Calculated results with some random noise added

crystal; symmetry; case; theory; binding energy (positive if they attract) (v_S(-1) + H_i(0) → v_S–H_i(-1)) [eV]
2H-MoS2; P63/mmc; vacancy of S next to interstitial H; approximate HSE06; 2.42